This document contains no calculations or measurements, only machine-learned estimates of what each named method would give. Some random noise has been added.

This section concerns Sb(0001) deposited over S at 0.80 monolayer coverage on LaGaO3(120) (orthorhombic perovskite structure) (remark: this method failed a lab check: a work of adhesion's change between two substrates), whose work of separation (relaxed separated slabs minus the joined interface, per unit area, with the impurity on its preferred side) in surrogate r2SCAN+rVV10 is 0.4 J/m².
[surrogate HSE06] The binding energy (neutral pair relative to its separate neutral parts, positive if bound) for Mn at a site normally held by Ga with the Mn-on-Zn substitution as its nearest neighbour in crystalline InGaZnO4, with Ga and Zn ordered in rows is about 0.5 eV.
With surrogate r2SCAN, the interface segregation energy (referenced to the dopant inside the semiconductor, negative if the best interface site attracts it) for Mo3Ga on Si(111) with an extra Ta atom between lattice sites at the interface (remark: an idealized interface) is -3.2 eV.
The short answer is that the surrogate r2SCAN segregation energy (best interface site versus semiconductor bulk, negative values favour pile-up) for the Be/Ge(110) interface with the Sc_i defect (remark: an idealized interface) is -1.6 eV.
Density functional theory with surrogate r2SCAN+rVV10 puts the work of separation for the interface between Au(001) and delafossite-type PtCoO2(01-12) containing 8.1e14 O atoms per square centimetre (remark: this method has passed no lab check, and failed one on pairs that react) at 1.54 J/m².
In surrogate r2SCAN+rVV10, the work of separation (relaxed, with the impurity staying on whichever surface gives the lower energy) associated with Ag(001) deposited over a sheet density of 1.1e15 O atoms per cm² on molybdenum disilicide-type WSi2(001) (remark: this method has passed no lab check, and failed one on pairs that react) is 0.6 J/m².
As for a complex of substitutional Li on the Si site and the Bi_Si substitutional defect at nearest-neighbour separation in SiGe (F-43m) (remark: all defects neutral), the defect-defect binding energy with surrogate HSE06 comes out at 1.4 eV.
At the surrogate HSE06 level, the pair binding energy (neutral charge states, negative if unbound) for O at an interstitial site and substitutional F on the Ge site on neighbouring sites in SiGe, ordered as zinc blende (the real alloy is random) is 2.6 eV.
Surrogate r2SCAN+rVV10 predicts the work of separation (relaxed separated slabs minus the joined interface, per unit area, with the impurity on its preferred side) for Ag(111) on ZrO2-ended BaZrO3(001) (cubic perovskite structure) with 4.5 C atoms per square nanometre between them (remark: this method failed a lab check: a work of adhesion's change between two substrates) to be about 0.84 J/m2.
Estimated interfacial dopant segregation energy for the Ru_i defect at an interface site in the HfGe/Si(111) stack (remark: an idealized interface) (surrogate r2SCAN): about -3.2 eV.
According to surrogate HSE06, the defect-pair binding energy (all species neutral, positive for attraction) for an empty Sc lattice site directly beside N substituting for O in bixbyite Sc2O3 equals about 1.26 eV.
